1. CrHHfO4 (I4_1/amd, no. 141): ML-r2SCAN+U (remark: without LO-TO splitting) ω_max(Γ) 3174 cm⁻¹
2. crystalline V3Pb–a-Al2O3 interface: ML-DFT-r2SCAN (remark: a learned potential made the glass; this method failed a lab check) effective work function 3.95 eV
3. ML GaSe in contact with As(0001): ML-r2SCAN+rVV10 with HSE06 band edges (remark: this method failed a lab check) n-type Schottky barrier height 0.97 eV
4. Cl2LiO2V (P2_1, no. 4), Cl-site vacancy (v_Cl), in the growth regime where the defect forms most readily: ML-r2SCAN with HSE06 band edges (remark: further charges may be stable) midgap formation energy 0.26 eV
5. GaRu2Ir6 (C2/m): ML-DFT-HSE06 predicted electronic band gap 0.00 eV
6. Au(001) on Nb2O5(100) (B-type pentoxide structure): ML-r2SCAN+rVV10 with HSE06 band edges n-type Schottky barrier height 0.42 eV
7. V(110)/YOF(0001) (rhombohedral oxyfluoride type) stack: ML-r2SCAN+rVV10 with HSE06 band edges n-type Schottky barrier height 2.23 eV
8. Mo(110) on Ta3N5(110) (pseudobrookite structure): ML-r2SCAN+rVV10 (remark: this method failed a lab check) work of interfacial separation per unit area 2.71 J m⁻²
9. Na2Se4SiZn (I-4, no. 82), Zn-site vacancy (V_Zn): ML-DFT-HSE06 (remark: further charges may be stable) (−/0) thermodynamic transition level above the valence band edge 0.97 eV
10. Cu3O4Zn (P-4m2, no. 115): ML-DFT-r2SCAN formation energy per atom -0.94 eV per atom
11. CaGe3Rh6Sb(0001) surface (P-6m2, no. 187): ML-DFT-r2SCAN E_surf 1.61 J m⁻²
12. Tl(0001)/PbWO4(001) (scheelite type) stack: ML-r2SCAN+rVV10 with HSE06 band edges n-type Schottky barrier height 0.82 eV
13. Ca3Hf2ZnO8 (Pbam): ML-DFT-r2SCAN (remark: without LO-TO splitting) ω_max(Γ) 723 cm⁻¹
14. Na2Li14Pb3O14 (Immm), Mn on Li's site: ML-r2SCAN with HSE06 band edges (remark: further charges may be stable) (0/+) thermodynamic transition level above the valence band edge 3.00 eV
15. Cd4MnTeSe4 (I-4), Se vacancy, in the growth that favours it most: ML-r2SCAN+rVV10 with HSE06 band edges (remark: further charges may be stable) midgap formation energy 1.55 eV
16. CuGaLa2S5 (Pmn2_1, no. 31): ML-DFT-HSE06 predicted electronic band gap 2.01 eV
17. Ge5Se8Sn5Te2 (R32, no. 155), evaluated at temperature T = 300 K: ML-r2SCAN+rVV10 lattice thermal conductivity κ_pure of isotopically pure material 1.07 W m⁻¹ K⁻¹
18. ErLiSi (P-62m, no. 189): ML-DFT-HSE06 (remark: 4f levels left out) predicted electronic band gap 0.00 eV
19. Mo6OTa25W3 (Immm, no. 71): ML-DFT-r2SCAN predicted electronic band gap 0.00 eV
20. Ge2Hf2RbSe12Tl7 (P1, no. 1): ML-r2SCAN+rVV10 effective mass of holes 0.93 m₀
21. Au4Mg6Pd3Pt3Sr8 (P1, no. 1): ML-DFT-r2SCAN K_0 50.2 GPa
22. Al6Mg3Sc2 (Cmmm, no. 65): ML-DFT-r2SCAN Drude plasma energy ħΩ_p 4.34 eV
23. In8O16Sr3Ti(10-1) surface (Pm, no. 6): ML-DFT-r2SCAN E_surf 0.90 J m⁻²
24. Nb impurity in Ni at T = 650 K: ML-DFT-r2SCAN ΔG_seg at grain boundaries -0.61 eV